Machine-learning estimates, not calculations

| Compound | Functional | Remark | Interface separation energy [J m⁻²] |
|---|---|---|---|
| Pm-3m YPt3(100) on Fm-3m Fe3Al(100) | estimated r²SCAN+rVV10 | - | 5.4 |
| LiH (100) on orthorhombic SrZrO<sub>3</sub> (001) | estimated r²SCAN+rVV10 | - | 0.71 |
| hexagonal Co (10-10) on MgCu<sub>2</sub> (100) | estimated r²SCAN+rVV10 | - | 2.97 |
| Ta<sub>2</sub>N (10-10) on TlBiS<sub>2</sub> (01-12) | estimated r²SCAN+rVV10 | this method failed a lab check: work of separation | 2.15 |
| F-43m GaN(100) on P4/nmm LaOCl(001) | estimated r²SCAN+rVV10 | - | 0.28 |
| IrO<sub>2</sub> (110) on Bi<sub>2</sub>Te<sub>3</sub> (0001) | estimated r²SCAN+rVV10 | this method failed a lab check: work of separation | 0.83 |
| LuMg (110) on B<sub>6</sub>P (10-11) | estimated r²SCAN+rVV10 | this method failed a lab check: work of separation | 4.2 |
| Ag (110) on TiB<sub>2</sub> (10-12) | estimated r²SCAN+rVV10 | - | 2.53 |